Machine-learning estimates, not calculations

- Nb3Au(100) on a CaMoO4(001) substrate: ML-r2SCAN+rVV10 (remark: this method failed a lab check: work of separation) work of separation per unit area 2.06 J m-2
- Hf5Ge3(10-11) on a RbTmS2(10-14) substrate: ML-r2SCAN+rVV10 (remark: this method failed a lab check: work of separation) work of separation per unit area 1.64 J m-2
- rhombohedral Ga2O3(10-11) on a Sr2Ge(100) substrate: ML-r2SCAN+rVV10 work of separation per unit area 2.18 J m-2
- P6222 TaGe2(10-10) on I4/mcm Mo5Si3(110): ML-r2SCAN+rVV10 work of separation per unit area 3.54 J m-2